Approximate values from a learned model for materials that may not exist (not calculations):

Calculations on Hf(0001) in contact with TaN-terminated Ta<sub>2</sub>N(11−21) with ML-r²SCAN+rVV10 (remark: this method failed a lab check) yield a work of interfacial separation per unit area of 4.24 J/m^2.

With ML-r²SCAN+rVV10, we obtain for Ir(001) in contact with Ca-terminated CaSnO<sub>3</sub>(010) (remark: this method failed a lab check) a work of interfacial separation per unit area of 1.37 J/m^2.

Calculations on Sb(0001) in contact with Al-terminated Ti<sub>3</sub>AlC<sub>2</sub>(0001) with ML-r²SCAN+rVV10 (remark: this method failed a lab check) yield a work of interfacial separation per unit area of 0.84 J/m^2.

With ML-r²SCAN+rVV10, we obtain for Ag(001) in contact with W<sub>2</sub>C(101) (remark: this method failed a lab check) a work of interfacial separation per unit area of 2.55 J/m^2.

Calculations on Au(001) on La2SiO5(100) (X1 oxyorthosilicate structure) with ML-r²SCAN+rVV10 (remark: this method failed a lab check) yield a work of interfacial separation per unit area of 0.84 J/m^2.

With ML-r²SCAN+rVV10, we obtain for Ga(010) on La2O3(0001) (A-type sesquioxide structure) (remark: this method failed a lab check) a work of interfacial separation per unit area of 0.87 J/m^2.

With ML-r²SCAN+rVV10, we obtain for Rh(001) in contact with MgF<sub>2</sub>(100) (remark: this method failed a lab check) a work of interfacial separation per unit area of 0.51 J/m^2.

Calculations on Bi(0001) in contact with NiGe(210) with ML-r²SCAN+rVV10 (remark: this method failed a lab check) yield a work of interfacial separation per unit area of 0.93 J/m^2.

With ML-r²SCAN+rVV10, we obtain for La(001) on TiO2(110) (brookite structure) (remark: this method failed a lab check) a work of interfacial separation per unit area of 2.58 J/m^2.

With ML-r²SCAN+rVV10, we obtain for CuPd(110) on CoSi(110) (FeSi structure) (remark: this method failed a lab check) a work of interfacial separation per unit area of 3.44 J/m^2.

With ML-r²SCAN+rVV10, we obtain for Ca(111) in contact with WO<sub>2</sub>(100) (remark: this method failed a lab check) a work of interfacial separation per unit area of 2.41 J/m^2.

With ML-r²SCAN+rVV10, we obtain for Bi(0001) on TaN-ended Ta2N(11−21) (ε-Fe2N structure) (remark: this method failed a lab check) a work of interfacial separation per unit area of 1.48 J/m^2.

Calculations on CuAu(101) in contact with PdCoO<sub>2</sub>(01−12) with ML-r²SCAN+rVV10 (remark: this method failed a lab check) yield a work of interfacial separation per unit area of 1.74 J/m^2.

With ML-r²SCAN+rVV10, we obtain for Ba(110) in contact with MgWO<sub>4</sub>(010) (remark: this method failed a lab check) a work of interfacial separation per unit area of 1.13 J/m^2.

With ML-r²SCAN+rVV10, we obtain for Pd(111) in contact with corundum-structured Al<sub>2</sub>O<sub>3</sub>(0001) (remark: this method failed a lab check) a work of interfacial separation per unit area of 1.30 J/m^2.

Calculations on Bi(0001) on TiSi2(111) (C49 structure) with ML-r²SCAN+rVV10 (remark: this method failed a lab check) yield a work of interfacial separation per unit area of 0.66 J/m^2.